These notes report only estimates from a machine-learned model of what the named methods would give, not calculations or measurements. Some random noise has been added.

For substitutional Te on the Si site sitting between the CaSi film and the SiGe(001) surface (remark: an idealized interface), the best-site segregation energy expected from surrogate r2SCAN is about -3.0 eV.
Surrogate r2SCAN puts the segregation energy for a single Au interstitial at an interface site in the ZrZn/Ge(110) stack (remark: an idealized interface) at -2.69 eV.
In the surrogate r2SCAN description of substitutional Se on the Ge site at an interface site in the RhGe/Ge(001) stack (remark: an idealized interface), the minimum segregation energy (interface minus semiconductor interior, at the most favourable site) is about -2.5 eV.
We consider the C interstitial at the buried interface of Hf3Si2 (U3Si2 type)-covered Si(111) (remark: an idealized interface), for which the surrogate r2SCAN dopant segregation energy (best interface site relative to the semiconductor interior, negative if the interface is preferred) is about -2.83 eV.
Our surrogate r2SCAN estimate of the segregation energy (dopant energy at the best interface site minus that inside the semiconductor) for one Al atom in place of a host Si atom at the junction of NbSi2 (CrSi2 type) and SiGe(110) (remark: an idealized interface) is about -0.74 eV.
